A fitted model's guesses (not first-principles results)

With ML-DFT-r2SCAN, we obtain for Tl2MoO2 in P-3m1, No. 164 a bulk modulus of 58 GPa.
With ML-DFT-r2SCAN, we obtain for NTc2B2 in P4/mbm, No. 127 a bulk modulus of 357 GPa.
With ML-r2SCAN with HSE06 band edges, we obtain for the ZnS(001)/RuGa interface (remark: this method failed a lab check) a Schottky barrier height for electrons of 1.44 eV.
Calculations on In0.125Al0.5625Ga0.3125As/In0.4375Al0.5625As on GaAs(001) with ML-HSE06 with spin–orbit coupling (remark: this method failed a lab check) yield an electron barrier from In0.125Al0.5625Ga0.3125As into In0.4375Al0.5625As of -0.15 eV.
Calculations on Sc3GaO6 in Cmc21, No. 36 with ML-DFT-r2SCAN yield a bulk modulus of 174 GPa.
Calculations on hexagonal Ru(10-11)/trigonal CaMg2As2(0001) with ML-r2SCAN+rVV10 (remark: this method failed a lab check) yield a work of separation per unit area of 2.18 J/m².
Calculations on v_Hg migration in ordered Ba0.5Ca0.5Hg3 in Cmm2, No. 35 (path: the easiest) with ML-r2SCAN on a learned potential's paths yield a diffusion barrier of 0.29 eV.
With ML-r2SCAN with HSE06 band edges, we obtain for the β-Ga2O3(100)/YPt2 interface (remark: this method failed a lab check) a Schottky barrier height for electrons of 0.27 eV.
Calculations on a P self-interstitial (P_i) in ordered AlAs0.5P0.5 in R3m, No. 160 (in the growth that favours it most) with ML-r2SCAN+rVV10 with HSE06 band edges (remark: further charges may be stable) yield a midgap formation energy of 3.55 eV.
Calculations on C15H11BrO in P-1 with ML-DFT-r2SCAN yield a static ε_r of 3.99.
With ML-DFT-r2SCAN, we obtain for Rh2Ni3Te in Fmm2 a modulus of elasticity in shear of 52 GPa.
With ML-r2SCAN+rVV10, we obtain for Sr5As4 in Pnma, No. 62 an electron band mass of 1.20 m₀.
Calculations on a Li-for-Zn substitution (Li_Zn) in ordered Cd0.2Zn0.8Se0.8S0.2 in Imm2, No. 44 (in the growth that favours it most) with ML-r2SCAN with HSE06 band edges (remark: further charges may be stable) yield a midgap formation energy of 0.02 eV.
With an ML model of a learned potential, we obtain for a-Te-Sb-As (14 at.% Sb and 11 at.% As, balance Te) a ρ_mass of 5.90 g/cm^3.
With ML-DFT-r2SCAN, we obtain for Ga8Sn7GeC8 in P-6m2 a plasma frequency ω_p of 4.92 eV.
Calculations on amorphous Ge53Al47 oxide with ML-r2SCAN+rVV10 (remark: a learned potential made the glass) yield a mass density ρ_m of 3.81 g/cm^3.
Calculations on amorphous silicon lanthanum tantalum oxide (Si0.6La0.22Ta0.18O1.98) with ML-DFT-HSE06 (remark: a learned potential made the glass) yield a predicted E_g (with band tails) of 5.42 eV.
Calculations on IrNiZrGa in Pmmm, No. 47 with ML-DFT-r2SCAN yield a bulk modulus of 191 GPa.
With ML-HSE06 with spin–orbit coupling, we obtain for the AlxGa1−xSb (x = 0.5625)/InAs1−xSbx (x = 0.0625) heterojunction (substrate: GaAs0.5Sb0.5(001)) (remark: this method failed a lab check) a hole barrier from Al0.5625Ga0.4375Sb into InAs0.9375Sb0.0625 of 0.40 eV.
Calculations on the (710) surface of Ba3La4C14 in Immm with ML-DFT-r2SCAN yield a WF of 2.11 eV.
With ML-DFT-HSE06, we obtain for Hf8SnTe7Se32 in C2/m, No. 12 a predicted band gap E_g of 0.76 eV.
Calculations on a ZrSiSe contact to ML GaTe with ML-r2SCAN+rVV10 yield a work per unit area to rigidly separate the interface of 0.28 J/m².
With ML-r2SCAN+rVV10, we obtain for the (10-13) surface of Y2Ag2ZnSn in P3m1 a surface energy γ of 1.33 J/m².
With ML-DFT-r2SCAN, we obtain for Zn16VW7O32 in C2 a plasma frequency ω_p of 1.27 eV.
With ML-r2SCAN with HSE06 band edges, we obtain for the Si(001)/IrSn2 interface, with interfacial Sc (remark: this method failed a lab check) a Schottky barrier height for electrons of 0.50 eV.
Calculations on La3Pd8Ca3 in C2/m with ML-DFT-r2SCAN yield an enthalpy of formation of -0.78 eV/atom.
With ML-DFT-r2SCAN, we obtain for a-Ni-Zr-Si (27 at.% Zr and 20 at.% Si, balance Ni) (remark: a learned potential made the glass) a ΔE_form of -0.54 eV/atom.
Calculations on amorphous aluminum strontium silicon oxide (Al0.53Sr0.31Si0.16O1.425) with ML-r2SCAN+rVV10 (remark: a learned potential made the glass) yield a mass density ρ_m of 3.38 g/cm^3.
With ML-DFT-r2SCAN, we obtain for a (211) slab of Rh3Cu4 in I4/mmm, No. 139 a WF of 4.68 eV.
Calculations on amorphous Sn46Zr40In14 oxide with ML-r2SCAN+rVV10 (remark: a learned potential made the glass) yield a mass density ρ_m of 6.14 g/cm^3.
With ML-DFT-r2SCAN, we obtain for the (10-10) surface of Lu4SiN3 in P63/mmc a WF of 2.63 eV.
Calculations on K3ZrSc8P12 in Pnma, No. 62 with ML-DFT-r2SCAN (remark: without LO-TO splitting) yield a highest-frequency Γ mode without LO–TO splitting of 404 cm-1.